Estimated by a model fitted to DFT

[surrogate HSE06] wurtzite GaN (P63mc), complex of the O-on-N substitution and the Mn_i defect at nearest-neighbour separation (remark: shallow levels aren't counted): transition level above valence band (+2/+1) = 1.59 eV